BaSnF6(01-12) grown on CrSBr(001) was studied in ML-r2SCAN+rVV10 with HSE06 band edges, where its valence band offset (BaSnF6 relative to CrSBr) equals -4.00 eV.
Within ML-r2SCAN+rVV10, the KCl(100)/PtS(101) interface (remark: this method failed a lab check) is found to have an ideal work of separation (W_sep) of 0.46 J/m2.
Within ML-DFT-HSE06, trigonal CeZr3CrSnO12 (space group P-31c) is found to have an estimated E_gap of 2.04 eV.
HfN(100)/1L MoSSe (Se side down) was studied in ML-r2SCAN+rVV10 with HSE06 band edges (remark: this method failed a lab check), where its electron Schottky barrier equals 0.40 eV.